Ge$_{0.6}$B$_{0.4}$O$_{1.8}$ on a 4H-SiC substrate by ML-r2SCAN with hybrid band edges (remark: a learned potential made the glass; this method failed a lab check) → electron barrier 1.13 eV